Machine-learning estimates, not calculations

Task: estimate the ML-estimated HSE06 hybrid DFT result for a defect pair of substitutional potassium on the silicon site and substitutional magnesium on the silicon site in β-trisilicon tetranitride (remark: shallow levels aren't counted).
Answer: (0/+) level relative to the valence band maximum 1.03 eV

Task: estimate the ML-estimated HSE06 hybrid DFT result for Al on B's site next to interstitial Cl in cubic BAs (F-43m) (remark: shallow levels aren't counted).
Answer: (0/+) level relative to the valence band maximum 0.93 eV